Estimated by a model fitted to DFT

With ML-predicted r²SCAN+rVV10, we obtain for P6/mmm LaGa2(10-12) on I41/amd Sn(100) a work of separation of 1.72 J m-2. Calculations on P63/mmc Tc(10-11) on I4/mmm Sr2TiO4(001) with ML-predicted r²SCAN+rVV10 (remark: this method failed a lab check: work of separation) yield a work of separation of 1.31 J m-2. Calculations on ScPt (110)/Hf5Ge3 (10-10) with ML-predicted r²SCAN+rVV10 yield a work of separation of 3.44 J m-2. With ML-predicted r²SCAN+rVV10, we obtain for Nb3Al2C (100)/BaSiF6 (10-10) (remark: this method failed a lab check: work of separation) a work of separation of 0.79 J m-2. With ML-predicted r²SCAN+rVV10, we obtain for K2PtS2 (011)/BaSb2O6 (11-20) a work of separation of 0.65 J m-2. With ML-predicted r²SCAN+rVV10, we obtain for Ag (111) on a ScPO4 (100) (zircon type) substrate (remark: this method failed a lab check: a work of adhesion's change between two substrates) a work of separation of 0.56 J m-2. With ML-predicted r²SCAN+rVV10, we obtain for KMgF3 (110)/Tb2O2Te (103) a work of separation of 0.93 J m-2. With ML-predicted r²SCAN+rVV10, we obtain for CuInS2 (101)/Zn3Mo2O9 (001) a work of separation of 0.75 J m-2. Calculations on Nb5B6 (010)/Te2SO7 (010) with ML-predicted r²SCAN+rVV10 (remark: this method failed a lab check: work of separation) yield a work of separation of 1.07 J m-2. With ML-predicted r²SCAN+rVV10, we obtain for Pt2B (0001)/AuZn (110) a work of separation of 3.44 J m-2. Calculations on MoSi2 (101)/Na (110) with ML-predicted r²SCAN+rVV10 yield a work of separation of 1.51 J m-2. With ML-predicted r²SCAN+rVV10, we obtain for LaScO3 (001)/LaGaO3 (100) a work of separation of 3.09 J m-2. Calculations on Cu3Al (100)/MgB4 (100) with ML-predicted r²SCAN+rVV10 (remark: this method failed a lab check: work of separation) yield a work of separation of 1.8 J m-2. Calculations on VNi3 (101)/IrSi (011) with ML-predicted r²SCAN+rVV10 yield a work of separation of 4.45 J m-2. With ML-predicted r²SCAN+rVV10, we obtain for ThP (100)/hexagonal CdS (10-10) (remark: this method failed a lab check: work of separation) a work of separation of 0.9 J m-2. With ML-predicted r²SCAN+rVV10, we obtain for Ni2Ge (100)/GeAsSe (001) (remark: this method failed a lab check: work of separation) a work of separation of 1.13 J m-2. With ML-predicted r²SCAN+rVV10, we obtain for CsICl2 (01-12)/CuAlSe2 (101) a work of separation of 0.6 J m-2. With ML-predicted r²SCAN+rVV10, we obtain for Na3Sb (0001)/rhombohedral InSe (0001) a work of separation of 0.35 J m-2. With ML-predicted r²SCAN+rVV10, we obtain for ZrTe3 (001)/MnIr (110) a work of separation of 1.8 J m-2. With ML-predicted r²SCAN+rVV10, we obtain for Ta (100)/BaMg2As2 (0001) (remark: this method failed a lab check: work of separation) a work of separation of 1.89 J m-2. With ML-predicted r²SCAN+rVV10, we obtain for Ti3AlC (111)/Ni3Sn4 (100) a work of separation of 3.35 J m-2. Calculations on ZnSe2 (100)/BP (100) with ML-predicted r²SCAN+rVV10 yield a work of separation of 2.54 J m-2. With ML-predicted r²SCAN+rVV10, we obtain for LiTl (110)/ZnO2H2 (001) (remark: this method failed a lab check: work of separation) a work of separation of 1.28 J m-2. With ML-predicted r²SCAN+rVV10, we obtain for Y(0001) on TiO2(110) (rutile structure) (remark: this method failed a lab check: a work of adhesion's change between two substrates) a work of separation of 3.65 J m-2. Calculations on HoTl (111)/ScSe (100) with ML-predicted r²SCAN+rVV10 yield a work of separation of 1.16 J m-2. Calculations on ErNiSb (110)/Si (110) with ML-predicted r²SCAN+rVV10 yield a work of separation of 2.27 J m-2. Calculations on BaNbO3 (100)/HfRu (111) with ML-predicted r²SCAN+rVV10 yield a work of separation of 2.59 J m-2. With ML-predicted r²SCAN+rVV10, we obtain for FePd (001)/Nb (110) a work of separation of 4.85 J m-2. Calculations on Immm Li2PdO2(001) on F-43m GaP(110) with ML-predicted r²SCAN+rVV10 yield a work of separation of 0.57 J m-2. With ML-predicted r²SCAN+rVV10, we obtain for CoGa (110)/LaGa2 (10-11) a work of separation of 2.33 J m-2. With ML-predicted r²SCAN+rVV10, we obtain for SiTe2 (01-11)/FeS2 (100) (remark: this method failed a lab check: work of separation) a work of separation of 0.88 J m-2. With ML-predicted r²SCAN+rVV10, we obtain for Au (100)/TiS2 (0001) (remark: this method failed a lab check: work of separation) a work of separation of 1.11 J m-2.